Wherever a method is named below, the value is a machine-learned estimate of what it would give, not a calculation or measurement. Some random noise has been added.

Going by ML-HSE06, the defect binding energy (pair and separate parts all uncharged, positive means bound) for the nearest-neighbour configuration of interstitial B and substitutional Nb on the Si site in SiGe should be about 1.9 eV.
Turning to a vacancy with one Sb and three Ga on neighbouring lattice sites in germanium, the ML-HSE06 vacancy-dopant cluster binding energy (amount by which the neutral cluster lies below all its isolated neutral parts) amounts to 3.43 eV.
Question: For a pair of adjacent defects in HfZrO4 (Pc) comprising one Cr atom in an interstitial position and one Ti atom in an interstitial position, what is the defect-pair binding energy (all species neutral, positive for attraction) in ML-HSE06? Answer: 1.5 eV.
When Pd occupying one Ge site and a single Hf interstitial on neighbouring sites in SiGe, ordered as zinc blende (the real alloy is random) (remark: all defects neutral) is treated with ML-HSE06, the defect-defect binding energy is about 2.09 eV.
The value we adopt for the ML-r2SCAN segregation energy (energy change on moving the dopant from inside the semiconductor to its most stable interface site) of an interface between LaGe and Si(001) containing interstitial Zn (remark: an idealized interface) is -1.70 eV.
For Ge occupying one Si site sitting between the TiPt3 (relaxed from COD 1539263) film and the Si(111) surface (remark: an idealized interface), we find the ML-r2SCAN energy of segregation (dopant at the optimal interface site minus dopant in the semiconductor) to be -0.2 eV.
Checked the ML-HSE06 defect-pair binding energy (all species neutral, positive for attraction) for the nearest-neighbour configuration of an interstitial Nb atom and an interstitial Na atom in β-Ga2O3 and got about -0.4 eV.
Note that the ML-HSE06 association energy (energy released on pairing, with all species neutral) for the nearest-neighbour configuration of the Cl_i defect and P on the O sublattice in tetragonal SrTiO3 is 2.15 eV.
The ML-r2SCAN+rVV10 relaxed work of adhesion for the Rh(001)/MoN(10-11) (δ-MoN structure) boundary decorated with 10.5 atoms/nm² of Cl (remark: this method has passed no lab check, and failed one on pairs that react) is 1.7 J/m².
Going by ML-r2SCAN, the interfacial dopant segregation energy for Ga occupying one Si site placed at the TiAl-on-Si(001) interface (remark: an idealized interface) should be -1.1 eV.
Based on ML-r2SCAN+rVV10, the relaxed work of adhesion for a layer of Pt(001) on a substrate of fluorite-type SrF2(111) with 7.8 atoms/nm² of Cr sandwiched between them (remark: this method failed a lab check: a work of adhesion's change between two substrates) is estimated at 1.1 J/m2.
With ML-HSE06, the pair binding energy (neutral charge states, negative if unbound) for the nearest-neighbour configuration of one Zr atom in place of a host Si atom and substitutional H on the Si site in Si is about 3.1 eV.
The predicted binding energy (energy released when two neutral defects form a neutral pair) for the Ni-on-Si substitution next to one Cr atom in place of a host Si atom in SiGe, ordered as zinc blende (the real alloy is random), using ML-HSE06, is about 0.61 eV.
Evaluating the relaxed separation work (lower of the values for leaving the impurity on the film or on the substrate) for the interface between Au(111) and X2 oxyorthosilicate-type Y2SiO5(-111) containing 2.6e14 atoms/cm² of F (remark: not checked against measurements) with ML-r2SCAN gives 0.6 J/m2.
